Estimated by a model fitted to DFT

surrogate r²SCAN+rVV10 gives a Lu2O3(110) [Ia-3]/SrMg2As2(10-11) [P-3m1] stack a work of separation of 1.4 J m⁻².
surrogate r²SCAN+rVV10 gives the AgMg(110)/Nb2O5(100) interface (remark: this method failed a lab check: a work of adhesion's change between two substrates) a work of separation of 1.3 J m⁻².